Surrogate-model predictions

cubic MgRh2O4(100)/cubic NaBr(100) by estimated r2SCAN+rVV10 → work of separation 1.1 J/m²
hexagonal SrPd5(10-10)/hexagonal WS2(0001) by estimated r2SCAN+rVV10 (remark: this method failed a lab check: work of separation) → work of separation 1.1 J/m²
Im-3m Cr(110) on Fmmm Cs2P3(111) by estimated r2SCAN+rVV10 (remark: this method failed a lab check: work of separation) → work of separation 1.5 J/m²
tetragonal MnIr(110)/monoclinic NbSe3(10-1) by estimated r2SCAN+rVV10 → work of separation 1.7 J/m²
bcc Li(110)/hexagonal BN(0001) by estimated r2SCAN+rVV10 (remark: this method failed a lab check: work of separation) → work of separation 0.2 J/m²
hexagonal PtSb(10-10)/cubic GaAs(110) by estimated r2SCAN+rVV10 (remark: this method failed a lab check: work of separation) → work of separation 1.1 J/m²
Fm-3m NbC(100) on R-3 CaPdF6(11-20) by estimated r2SCAN+rVV10 (remark: this method failed a lab check: work of separation) → work of separation 2.3 J/m²
Im-3m Ta(100) on I-42d ZnSnAs2(110) by estimated r2SCAN+rVV10 (remark: this method failed a lab check: work of separation) → work of separation 2.9 J/m²
hexagonal TiSe(10-10)/cubic TaC(100) by estimated r2SCAN+rVV10 → work of separation 1 J/m²
Pa-3 PdAs2(100) on Im-3m V(100) by estimated r2SCAN+rVV10 → work of separation 3.9 J/m²
Heusler Co2MnGe(110)/orthorhombic ScAlN2(110) [wurtzite (10-10)] by estimated r2SCAN+rVV10 (remark: this method failed a lab check: work of separation) → work of separation 2.2 J/m²
rhombohedral Bi(0001)/α-V2C(010) by estimated r2SCAN+rVV10 → work of separation 1.9 J/m²
I41/amd NbBO4(110) on P63mc GaN(10-10) by estimated r2SCAN+rVV10 → work of separation 0.9 J/m²
polar orthorhombic hafnia-type HfO2(210) covered by Al3Sc(111) by estimated r2SCAN+rVV10 (remark: this method failed a lab check: a work of adhesion's change between two substrates) → work of separation 1.4 J/m²
P-421c Pd4S(110) on R-3c LaAlO3(11-20) by estimated r2SCAN+rVV10 (remark: this method failed a lab check: work of separation) → work of separation 1.7 J/m²
I41md NbAs(001) on Pm-3m TiRe(110) by estimated r2SCAN+rVV10 → work of separation 4.9 J/m²
tetragonal NbP(103)/tetragonal AgAlS2(101) by estimated r2SCAN+rVV10 (remark: this method failed a lab check: work of separation) → work of separation 1 J/m²
cubic LaRu2(111)/orthorhombic Li2PdO2(001) by estimated r2SCAN+rVV10 (remark: this method failed a lab check: work of separation) → work of separation 1.5 J/m²
tetragonal NbAs(103)/fcc Au(100) by estimated r2SCAN+rVV10 → work of separation 2 J/m²
Pm-3m ScPt(111) on P6/mmm AlB2(10-12) by estimated r2SCAN+rVV10 → work of separation 3 J/m²
Pnma SrV2O6(100) on R-3m SnSb2Te4(0001) by estimated r2SCAN+rVV10 → work of separation 0.2 J/m²
Pd2Si(0001) covered by Re(0001) by estimated r2SCAN+rVV10 (remark: this method has passed no lab check, and failed one on pairs that react) → work of separation 3.6 J/m²
Fd-3m NdPt2(111) on Im-3m Cr(100) by estimated r2SCAN+rVV10 → work of separation 3.1 J/m²
orthorhombic BiTi8O7(010)/orthorhombic SrCaGe(101) by estimated r2SCAN+rVV10 (remark: this method failed a lab check: work of separation) → work of separation 1.2 J/m²
c-BN(100)/cubic GaSb(110) by estimated r2SCAN+rVV10 → work of separation 0.9 J/m²
B2 VTc(111)/cubic ZnS(111)A by estimated r2SCAN+rVV10 (remark: this method failed a lab check: work of separation) → work of separation 2.5 J/m²
P6222 NbSi2(10-11) on R-3m Pt2Te3(0001) by estimated r2SCAN+rVV10 → work of separation 1.3 J/m²
palmierite-type Sr3V2O8(01-12)/orthorhombic CaTiO3(100) by estimated r2SCAN+rVV10 → work of separation 1.2 J/m²
fcc Pt(110)/half-Heusler LiZnN(110) by estimated r2SCAN+rVV10 (remark: this method failed a lab check: work of separation) → work of separation 2.9 J/m²
CsCl-type TbZn(100)/trigonal CdAs2O6(10-10) by estimated r2SCAN+rVV10 (remark: this method failed a lab check: work of separation) → work of separation 5.5 J/m²
monoclinic Ni3Sn4(100)/trigonal AgScSe2(10-14) by estimated r2SCAN+rVV10 (remark: this method failed a lab check: work of separation) → work of separation 1.7 J/m²
cubic SrCl2(110)/orthorhombic Sr3GeO(100) by estimated r2SCAN+rVV10 → work of separation 0.7 J/m²